- MnBeTe2 (space group I-42d): ML-HSE06 with spin-orbit coupling where it matters, averaged at 300 K, over all directions average hole effective mass (HSE06) 0.65 m_0
- junction between KTa0.5Sb0.5O3 and CaZrO3 grown on BaTiO3(001): an ML model of a dielectric-dependent hybrid with spin–orbit coupling (remark: this method failed a lab check) valence band offset of the first layer with respect to the second layer -0.11 eV
- gallium sesquisulfide(101) surface (space group I41md), from the bulk band edges: ML-DFT-HSE06 valence band maximum below the vacuum level 6.74 eV
- Hf5MoAl2(01-12) surface (space group R-3m): ML-DFT-PBEsol workfunction 3.78 eV
- Li2Mo3Se4 (space group P-1): ML-DFT-HSE06 estimated energy band gap 1.91 eV
- amorphous Ho0.5Ba0.5O0.76N0.33 on GaN: ML-r²SCAN with hybrid band edges (remark: a learned potential made the glass; this method failed a lab check; 4f levels left out) electron tunneling barrier 0.42 eV
- Sr2Bi2O2S3 (space group Pmn21): ML-DFT-r2SCAN electronic dielectric constant 7.12
- La4Sb2AsCs (space group P2/m): ML-r²SCAN+rVV10 plasma frequency ωp 2.06 eV